(101)-oriented orthorhombic YIrLa surface [No. 62] by ML-r²SCAN → r²SCAN ΔE_ads(F) -3.08 eV
Bi3RhO7 [C2221], (001) surface by ML-r²SCAN → r²SCAN ΔE_ads(H) -1.46 eV
(102̄)-oriented triclinic In₆Cu₄Ni₂Sb₃Se₃ surface [No. 1] by an ML model of the study of adsorption in HSE06+D4 (starting from r²SCAN's structures) → HSE06-D4 adsorption energy of OH -0.10 eV
(0001)-oriented rhombohedral Nb₂CSn₂ surface [No. 166] by ML-RPBE → hydrogen adsorption energy calculated with the RPBE functional 0.31 eV
(011)-oriented orthorhombic Zr₂PtCu surface [No. 38] by ML-RPBE → *OH adsorption energy ΔE from RPBE -1.86 eV
cubic HfN (hafnium nitride) [No. 225], (311) slab by ML-r²SCAN → r²SCAN adsorption energy of OH -2.50 eV
Y4Pt [I4/m], (121) surface by ML-r²SCAN → r²SCAN adsorption energy of CO -3.21 eV
(100)-oriented cubic ZrTaCr₄ surface [No. 216] by ML-RPBE → *CH₃ adsorption energy ΔE from RPBE -0.22 eV
(010)-oriented orthorhombic Ba₂ZnZrS₅ surface [No. 36] by ML-r²SCAN → r²SCAN ΔE_ads(O) 0.88 eV
(110)-oriented orthorhombic RhCuGa₂ surface [No. 67] by an ML model of the study of adsorption in HSE06+D4 (starting from r²SCAN's structures) → energy change on hydrogen adsorption using the HSE06 hybrid functional with Grimme's D4 dispersion -0.26 eV
MnIrC2 [Fm-3m], (100) surface by ML-RPBE → oxygen adsorption energy calculated with the RPBE functional 0.65 eV
AuBe2 [P6222], (11-21) surface by ML-RPBE → *OH adsorption energy ΔE from RPBE -1.54 eV
(101̄4)-oriented rhombohedral YPaC₂ surface [No. 166] by ML-RPBE → nitrogen adsorption energy calculated with the RPBE functional -1.04 eV
(010)-oriented orthorhombic PtSiSb₂ surface [No. 60] by ML-RPBE → oxygen adsorption energy calculated with the RPBE functional 0.04 eV
Y3Ni4As4 [Immm], (100) surface by ML-RPBE → nitrogen adsorption energy calculated with the RPBE functional -0.35 eV
(011̄8)-oriented rhombohedral YHf₂N₂ surface [No. 166] by ML-BEEF-vdW, on RPBE's structures → O adsorption energy (BEEF-vdW) -3.45 eV
(103)-oriented tetragonal Cu₅Zn₄In surface [No. 123] by ML-RPBE → *OOH adsorption energy ΔE from RPBE 3.54 eV
(001)-oriented orthorhombic Mn₂Al₉ surface [No. 38] by an ML model of the study of adsorption in HSE06 (starting from r²SCAN+rVV10's structures) → energy of hydrogen adsorption with the Heyd–Scuseria–Ernzerhof (HSE06) functional -0.38 eV
(010)-oriented α-platinum dibismuthide surface by ML-RPBE → hydrogen adsorption energy calculated with the RPBE functional 0.12 eV
(010)-oriented orthorhombic Ti₁₁Hf₄Al₉ surface [No. 65] by ML-RPBE → hydrogen adsorption energy calculated with the RPBE functional -0.92 eV
(010)-oriented orthorhombic Ca₃Ga₃Cu₄Au₈ surface [No. 25] by ML-r²SCAN → r²SCAN adsorption energy of CO -0.76 eV
(101̄4)-oriented rhombohedral ZrWC₂ surface [No. 166] by ML-RPBE → hydrogen adsorption energy calculated with the RPBE functional -0.04 eV
PrHg [Pm-3m], (110) surface by an ML model of the study of adsorption in HSE06 (starting from r²SCAN's structures) → energy of chlorine adsorption with the Heyd–Scuseria–Ernzerhof (HSE06) functional -2.54 eV
(001)-oriented orthorhombic NiPt₃Cu₄ surface [No. 71] by ML-RPBE → *CO adsorption energy ΔE from RPBE -1.35 eV
orthorhombic ZnAs (zinc monoarsenide) [No. 62], (011) slab by ML-r²SCAN → r²SCAN ΔE_ads(H) 0.17 eV
(110)-oriented cubic ScZrNi₂ surface [No. 225] by ML-RPBE → carbon adsorption energy calculated with the RPBE functional 1.33 eV
(0001)-oriented hexagonal CaCu₂Sb surface [No. 194] by an ML model of the study of adsorption in HSE06+D4 (starting from r²SCAN's structures) → energy change on hydrogen adsorption using the HSE06 hybrid functional with Grimme's D4 dispersion -0.62 eV
(112̄0)-oriented hexagonal Hf₆YGa₂ surface [No. 189] by ML-BEEF-vdW, on RPBE's structures → H adsorption energy (BEEF-vdW) -1.10 eV
(111̄)-oriented monoclinic La₆PdTe₅ surface [No. 12] by an ML model of the study of adsorption in HSE06+D4 (starting from r²SCAN's structures) → energy change on sulfur adsorption using the HSE06 hybrid functional with Grimme's D4 dispersion -2.78 eV
(111)-oriented cubic In₃RhO₆ surface [No. 206] by an ML model of the study of adsorption in HSE06+D4 (starting from r²SCAN's structures) → energy change on hydrogen adsorption using the HSE06 hybrid functional with Grimme's D4 dispersion -1.54 eV
(0001)-oriented hexagonal Fe₇Ir₄ surface [No. 194] by an ML model of the study of adsorption in HSE06 (starting from r²SCAN's structures) → energy of adsorption of CO from the Heyd–Scuseria–Ernzerhof (HSE06) functional -2.22 eV
(011)-oriented orthorhombic CoK₂Al₅ surface [No. 71] by ML-r²SCAN → r²SCAN ΔE_ads(F) -2.31 eV